Mn3Al12Ag2Pd10Ru (space group P-3) by ML-r2SCAN => resistivity times mean free path along worst axis 23.7 ×10⁻¹⁶ Ω m²
copper molybdenum fluoride (CuMoF5) (space group P-1) by ML-HSE06 => predicted least direct gap 1.51 eV